# Estimates from a network trained on simulations for materials that may not exist

With ML-r²SCAN+rVV10 with HSE06 band edges, we obtain for TiSi2 (111) (Fddd) on a MnPS3 (001) substrate (remark: this method failed a lab check) a φ_Bn of 0.85 eV.

With ML-r²SCAN+rVV10, we obtain for glassy aluminum silicon magnesium oxide (Al0.54Si0.33Mg0.13O1.6) (remark: a learned potential made the glass) a gravimetric density of 2.82 g/cm^3.

With ML-r²SCAN+rVV10, we obtain for rock salt-type CaO (110) covered by Zr (0001) (remark: this method failed a lab check) an ideal work of separation (W_sep) of 2.18 J/m².

With ML-DFT-r2SCAN, we obtain for the zinc–magnesium anti-site defect pair in MgZn2O3 (space group Cmc21) (charge: 0) a swap energy ΔE_swap for two nearby atoms of 0.04 eV.

Calculations on glassy Ga-Sb-Te-Si (24 at.% Sb, 15 at.% Te and 12 at.% Si, balance Ga) with an ML model of a learned potential yield a specific mass of 5.08 g/cm^3.

With ML-DFT-r2SCAN, we obtain for Ca4Zn3IrRh6 (space group I4/m) an intraband plasma frequency of 2.86 eV.

With ML-DFT-r2SCAN, we obtain for ZnBeSe2 (space group P-4m2) (remark: without LO-TO splitting) a maximum zone-center phonon frequency (no LO-TO splitting) of 508 cm^-1.

Calculations on Cu and Pt on each other's sites in Pt3CuAl (space group Cmcm) (charge: 0) with ML-DFT-r2SCAN yield a swap energy ΔE_swap for two nearby atoms of 0.24 eV.